Machine-learning estimates, not calculations

compound & space group & system & functional & result \\
\hline
α-quartz SiO2 & P3221 & Zn on Si's site next to a vacancy of O & ML-predicted hybrid DFT (HSE06) & pair binding energy (Zn_Si²⁻ + V_O⁰ → (Zn_Si–V_O)²⁻, isolated defects minus complex) 0.83 eV \\
beta-Si3N4 & - & Fe replacing Si complexed with the Na interstitial & ML-hybrid DFT (HSE06) & pair binding energy (Fermi level at the valence band maximum, isolated defects minus complex) -0.01 eV \\
ZrSiO4 & I4_1/amd & Be replacing Si complexed with Zn replacing Si & ML-estimated hybrid DFT (HSE06) & pair binding energy (Be_Si⁺ + Zn_Si⁺ → (Be_Si–Zn_Si)²⁺, isolated defects minus complex) 0.72 eV \\
monoclinic HfO2 & P2_1/c & Mg replacing Hf complexed with Te replacing O & ML-hybrid DFT (HSE06) & pair binding energy (Mg_Hf⁰ + Te_O²⁺ → (Mg_Hf–Te_O)²⁺, isolated defects minus complex) 4.32 eV \\
alpha-Al2O3 & R-3c & Mg replacing Al complexed with the vanadium interstitial & ML-predicted hybrid DFT (HSE06) & pair binding energy (neutral defects, isolated defects minus complex) 6.3 eV \\
wurtzite GaN & - & S replacing N complexed with the Cu interstitial & ML-estimated hybrid DFT (HSE06) & pair binding energy (Fermi level at the valence band maximum, isolated defects minus complex) -1 eV \\
4H-SiC & - & C self-interstitial complexed with the Cu interstitial & surrogate hybrid DFT (HSE06) & pair binding energy (C_i⁰ + Cu_i⁺ → (C_i–Cu_i)⁺, isolated defects minus complex) 1.04 eV \\
hexagonal La2O3 & - & Sn replacing La complexed with Zr replacing La & estimated hybrid DFT (HSE06) & pair binding energy (neutral defects, isolated defects minus complex) 2.15 eV \\